## 1L-MoSi2N4/PdBi2 interface
ML-r²SCAN+rVV10 results
unrelaxed work of adhesion: 0.31 J/m²

## 1L-α-In2Se3 (octahedral In down)/Pb(111) interface
ML-r²SCAN+rVV10 results
unrelaxed work of adhesion: 0.52 J/m²

## monolayer WSSe (S side down) on RhTe2
ML-r²SCAN+rVV10 results
unrelaxed work of adhesion: 0.31 J/m²

## 1L-PtSe2/Sn(101) interface
ML-r²SCAN+rVV10 results
unrelaxed work of adhesion: 0.48 J/m²